Values estimated by a neural network for possibly hypothetical materials (not first-principles results).

orthorhombic Ba1 Cu2 O4 (space group Pnma)
functional: ML-r2SCAN+U
predicted Eg (direct): 1.1 eV

CsRbKP (space group P-3m1)
functional: ML-r2SCAN+rVV10
predicted Eg (direct): 0.7 eV

orthorhombic Hf1 N4 Nb1 Tb1 (space group Pnma)
functional: ML-r²SCAN
remark: 4f levels left out
predicted Eg (direct): 1.2 eV

monoclinic O4 Rb2 Sr1 Th1 (space group P2/m)
functional: ML-HSE
predicted Eg (direct): 4.5 eV

rhombohedral Cd6 P2 Te3 (space group R-3c)
functional: ML-r2SCAN+rVV10
predicted Eg (direct): 0.8 eV

tetragonal ordered Cs0.5K0.5NaTe (space group P4mm)
functional: ML-HSE
predicted Eg (direct): 2.8 eV

cubic C2 N10 Na2 Si1 (space group Pn-3m)
functional: ML-r²SCAN
predicted Eg (direct): 4.7 eV

monoclinic Al2 Cu1 K1 Te4 (space group C2/m)
functional: ML-r2SCAN+rVV10
predicted Eg (direct): 1.6 eV

monoclinic C6H18Cl2O6P2Pd (space group Cc)
functional: ML-HSE
predicted Eg (direct): 4.5 eV

cubic La1 N3 Zn3 (space group Pm-3n)
functional: ML-HSE
predicted Eg (direct): 1.3 eV

Ca4MnF10 (space group R-3m)
functional: ML-HSE
predicted Eg (direct): 6.7 eV

AlGa2P3 (space group Cc)
functional: ML-HSE
predicted Eg (direct): 2.5 eV

monoclinic Be7 Hg1 Po4 Se4 (space group C2)
functional: ML-HSE
predicted Eg (direct): 2.2 eV

monoclinic H6 N2 O4 S5 (space group C2/c)
functional: ML-r2SCAN+rVV10
predicted Eg (direct): 3.3 eV

rhombohedral Ag3 S8 Sc3 Zr1 (space group R-3m)
functional: ML-r²SCAN
predicted Eg (direct): 1.5 eV

Cs2CdBr2F2 (space group C2)
functional: ML-r2SCAN+rVV10
predicted Eg (direct): 4.2 eV

orthorhombic Na3 O4 V1 (space group Pmn2_1)
functional: ML-HSE
predicted Eg (direct): 5.7 eV

orthorhombic Cs1 F6 K1 Si1 (space group Fmm2)
functional: ML-r²SCAN
predicted Eg (direct): 7.9 eV

tetragonal K1 La2 O6 Sb1 (space group P4_2/m)
functional: ML-HSE
predicted Eg (direct): 5.2 eV

triclinic Ag7 Mo7 O30 (space group P-1)
functional: ML-r2SCAN+U
predicted Eg (direct): 0.5 eV

trigonal Ba1 Ge1 O6 Rh1 (space group P312)
functional: ML-HSE
predicted Eg (direct): 1.5 eV

trigonal Cs1 P2 Rb2 Sb1 Zn3 (space group P-3m1)
functional: ML-HSE
predicted Eg (direct): 1.0 eV

(H3O)Pr(SO4)2 (space group P21/c)
functional: ML-r2SCAN+rVV10
remark: 4f levels left out
predicted Eg (direct): 6.2 eV

tetragonal Li2 O4 Sr1 (space group I4_1/a)
functional: ML-HSE06+D3
predicted Eg (direct): 4.7 eV